Approximate values from a learned model for materials that may not exist (not calculations):

With ML-r2SCAN, we obtain for V3RuN2 (P6_3/mmc) an ε2 at 0.75 eV excluding the intraband (Drude) term of 66.
With ML-r2SCAN, we obtain for SrFe4Ru6 (P-6m2) an ε2 at 0.75 eV excluding the intraband (Drude) term of 78.
Calculations on Y3Al3Cu11Pd3Pt27 (P1) with ML-r2SCAN yield an ε2 at 0.75 eV excluding the intraband (Drude) term of 72.
With ML-r2SCAN, we obtain for Sc2RuCo (Fm-3m) an ε2 at 0.75 eV excluding the intraband (Drude) term of 39.6.
With ML-r²SCAN+rVV10, we obtain for CuF (copper monofluoride) (Pnma) an ε2 at 0.75 eV excluding the intraband (Drude) term of 0.98.
Calculations on Al6Fe2Ag3Ru (P-43m) with ML-r2SCAN yield an ε2 at 0.75 eV excluding the intraband (Drude) term of 43.6.
Calculations on Y5GaSe4 (I4/m) with ML-r2SCAN yield an ε2 at 0.75 eV excluding the intraband (Drude) term of 10.2.
With ML-r²SCAN+rVV10, we obtain for ordered Y2AuAs0.5P0.5 (P2/m) an ε2 at 0.75 eV excluding the intraband (Drude) term of 26.7.
With ML-r2SCAN, we obtain for Hf5Ru6Zn (Immm) an ε2 at 0.75 eV excluding the intraband (Drude) term of 20.2.
Calculations on Ni2In2Al (P-3m1) with ML-r2SCAN yield an ε2 at 0.75 eV excluding the intraband (Drude) term of 11.9.
With ML-r2SCAN, we obtain for MgInGaCo6Ag (R-3) an ε2 at 0.75 eV excluding the intraband (Drude) term of 43.2.
With ML-r²SCAN+rVV10, we obtain for BaYPdCu (P6_3/mmc) an ε2 at 0.75 eV excluding the intraband (Drude) term of 39.4.
With ML-r2SCAN, we obtain for LaPt4Zn (Cmmm) an ε2 at 0.75 eV excluding the intraband (Drude) term of 39.8.
Calculations on GaCa4Pt (Immm) with ML-r2SCAN yield an ε2 at 0.75 eV excluding the intraband (Drude) term of 38.9.
Calculations on GeCo2Ga4 (R-3m) with ML-r2SCAN yield an ε2 at 0.75 eV excluding the intraband (Drude) term of 42.0.
Calculations on GaCoIrAu (F-43m) with ML-r2SCAN yield an ε2 at 0.75 eV excluding the intraband (Drude) term of 35.9.